Output of a DFT surrogate for known or invented materials (not simulated directly):

Calculations on La3P2S (Immm) with ML-r²SCAN+rVV10 yield a width of hyperbolic range of 0.000 eV.

Calculations on Ba4Fe2Cu5 (P2/m) with ML-r²SCAN+rVV10 yield a width of hyperbolic range of 0.000 eV.

With ML-DFT-r2SCAN, we obtain for CaMg$_{4}$Zn (#51) a width of hyperbolic range of 0.000 eV.

With ML-DFT-r2SCAN, we obtain for Ba$_{2}$Ni$_{4}$PtSb$_{3}$ (#129) a width of hyperbolic range of 0.000 eV.

With ML-DFT-r2SCAN, we obtain for Ca$_{7}$La$_{8}$Mg$_{2}$Pd$_{3}$Au$_{2}$ (#8) a width of hyperbolic range of 0.000 eV.

With ML-DFT-r2SCAN, we obtain for SrNiRuGa$_{2}$ (#6) a width of hyperbolic range of 0.000 eV.

Calculations on CaAu$_{4}$Pd$_{2}$ (#65) with ML-DFT-r2SCAN yield a width of hyperbolic range of 0.000 eV.

Calculations on Hf2Rh3Si (Amm2) with ML-DFT-r2SCAN yield a width of hyperbolic range of 0.000 eV.

With ML-DFT-r2SCAN, we obtain for VCr$_{2}$P (#63) a width of hyperbolic range of 0.000 eV.

Calculations on La3Ni2Zn2Ge4 (Immm) with ML-DFT-r2SCAN yield a width of hyperbolic range of 0.000 eV.

Calculations on La$_{5}$Cu$_{2}$Au$_{3}$Al$_{15}$ (#107) with ML-DFT-r2SCAN yield a width of hyperbolic range of 0.000 eV.

Calculations on Y$_{2}$Pt$_{4}$Ga$_{3}$Sn (#115) with ML-DFT-r2SCAN yield a width of hyperbolic range of 0.000 eV.

With ML-DFT-r2SCAN, we obtain for MnV$_{2}$Ga$_{4}$CoIr$_{6}$ (#8) a width of hyperbolic range of 0.000 eV.

Calculations on Y$_{6}$Ga$_{5}$Cu$_{8}$Ni$_{4}$Sn$_{10}$ (#164) with ML-DFT-r2SCAN yield a width of hyperbolic range of 0.000 eV.

With ML-DFT-r2SCAN, we obtain for BaIn$_{5}$Co$_{18}$Ir$_{3}$ (#191) a width of hyperbolic range of 0.000 eV.

With ML-DFT-r2SCAN, we obtain for BiTe$_{6}$Al$_{12}$ (#166) a width of hyperbolic range of 0.000 eV.

With ML-DFT-r2SCAN, we obtain for Ni$_{3}$CuSi$_{4}$ (#6) a width of hyperbolic range of 0.000 eV.

With ML-DFT-r2SCAN, we obtain for TiZn$_{3}$Ge$_{2}$ (#194) a width of hyperbolic range of 0.000 eV.

With ML-DFT-r2SCAN, we obtain for Mg$_{3}$CuNi$_{2}$ (#65) a width of hyperbolic range of 0.000 eV.

Calculations on Ni3Mn4Zn2 (C2/m) with ML-DFT-r2SCAN yield a width of hyperbolic range of 0.000 eV.

Calculations on Mg7Sn8Sb8Pd (P31m) with ML-DFT-r2SCAN yield a width of hyperbolic range of 0.000 eV.

Calculations on Hf$_{4}$Zr$_{6}$Al$_{5}$Ge$_{15}$ (#38) with ML-DFT-r2SCAN yield a width of hyperbolic range of 0.000 eV.

With ML-DFT-r2SCAN, we obtain for Sc$_{5}$N$_{2}$Si$_{2}$ (#64) a width of hyperbolic range of 0.000 eV.

With ML-DFT-r2SCAN, we obtain for Ba$_{12}$Mg$_{3}$Ga$_{5}$Ag$_{18}$Sb$_{2}$ (#51) a width of hyperbolic range of 0.000 eV.

With ML-DFT-r2SCAN, we obtain for La$_{3}$Mg$_{2}$Pt$_{3}$In (#38) a width of hyperbolic range of 0.000 eV.

With ML-DFT-r2SCAN, we obtain for SrYAl$_{2}$Si$_{2}$ (#187) a width of hyperbolic range of 0.000 eV.

With ML-DFT-r2SCAN, we obtain for La$_{3}$Ag$_{4}$Sn$_{2}$ (#12) a width of hyperbolic range of 0.000 eV.

With ML-DFT-r2SCAN, we obtain for Fe$_{5}$Sn$_{7}$PdAu$_{2}$ (#166) a width of hyperbolic range of 0.000 eV.

With ML-DFT-r2SCAN, we obtain for ZrSbB$_{2}$ (#38) a width of hyperbolic range of 0.194 eV.

Calculations on ThV2Co9 (P4/mmm) with ML-DFT-r2SCAN yield a width of hyperbolic range of 0.000 eV.

With ML-DFT-r2SCAN, we obtain for Mn$_{3}$Si$_{4}$ (#139) a width of hyperbolic range of 0.001 eV.

With ML-DFT-r2SCAN, we obtain for Ca$_{3}$Ni$_{8}$Mn (#160) a width of hyperbolic range of 0.000 eV.